IrO2(110)/1L-BiOI contact
functional: ML-r2SCAN+rVV10
unrelaxed interfacial cleavage energy: 0.72 J/m2

monolayer WSe2 on Sb(0001)
functional: ML-r2SCAN+rVV10
unrelaxed interfacial cleavage energy: 0.26 J/m2

monolayer GaTe on VN(100)
functional: ML-r2SCAN+rVV10
unrelaxed interfacial cleavage energy: 0.40 J/m2

graphite/1L-MoTe2 contact
functional: ML-r2SCAN+rVV10
unrelaxed interfacial cleavage energy: 0.33 J/m2

Ru(10-11)/1L-GaS contact
functional: ML-r2SCAN+rVV10
unrelaxed interfacial cleavage energy: 1.32 J/m2

monolayer ZrS3 on Td-WTe2
functional: ML-r2SCAN+rVV10
unrelaxed interfacial cleavage energy: 0.28 J/m2

ZrSiTe/1L-SnO contact
functional: ML-r2SCAN+rVV10
unrelaxed interfacial cleavage energy: 0.39 J/m2

RuAl(110)/1L-PdS2 contact
functional: ML-r2SCAN+rVV10
unrelaxed interfacial cleavage energy: 2.84 J/m2

ZrC(100)/1L-MoSSe (S side down) contact
functional: ML-r2SCAN+rVV10
unrelaxed interfacial cleavage energy: 0.64 J/m2

TaN(100)/1L-GeS contact
functional: ML-r2SCAN+rVV10
unrelaxed interfacial cleavage energy: 2.70 J/m2

Ti2CCl2/1L-WSSe (Se side down) contact
functional: ML-r2SCAN+rVV10
unrelaxed interfacial cleavage energy: 0.29 J/m2

Ir(100)/1L-HfSe2 contact
functional: ML-r2SCAN+rVV10
unrelaxed interfacial cleavage energy: 1.54 J/m2

monolayer HfS2 on TiC(100)
functional: ML-r2SCAN+rVV10
unrelaxed interfacial cleavage energy: 0.53 J/m2

Nb(110)/1L-WSi2N4 contact
functional: ML-r2SCAN+rVV10
unrelaxed interfacial cleavage energy: 0.46 J/m2

ZrSiTe/1L-PtSe2 contact
functional: ML-r2SCAN+rVV10
unrelaxed interfacial cleavage energy: 0.27 J/m2

monolayer ZrNCl on ZrC(100)
functional: ML-r2SCAN+rVV10
unrelaxed interfacial cleavage energy: 0.52 J/m2

RuAl(110)/1L-GaTe contact
functional: ML-r2SCAN+rVV10
unrelaxed interfacial cleavage energy: 1.36 J/m2

monolayer MoSi2N4 on Pb(110)
functional: ML-r2SCAN+rVV10
unrelaxed interfacial cleavage energy: 0.29 J/m2

V(110)/1L-arsenene contact
functional: ML-r2SCAN+rVV10
unrelaxed interfacial cleavage energy: 2.90 J/m2

Ru(11-20)/1L-GaS contact
functional: ML-r2SCAN+rVV10
unrelaxed interfacial cleavage energy: 1.66 J/m2

Td-WTe2/1L-SnO contact
functional: ML-r2SCAN+rVV10
unrelaxed interfacial cleavage energy: 0.20 J/m2

Co(10-10)/1L-SnSe contact
functional: ML-r2SCAN+rVV10
unrelaxed interfacial cleavage energy: 2.59 J/m2

monolayer WSi2N4 on CuZn(110)
functional: ML-r2SCAN+rVV10
unrelaxed interfacial cleavage energy: 0.36 J/m2

Pb(111)/1L-Bi2Te3 contact
functional: ML-r2SCAN+rVV10
unrelaxed interfacial cleavage energy: 0.43 J/m2